* RbLuGeS3 [P21/m]: ML-HSE06 estimated band gap 1.76 eV
* Ni with V in solid solution (400 K): ML-r2SCAN free energy of segregation to grain boundaries -0.20 eV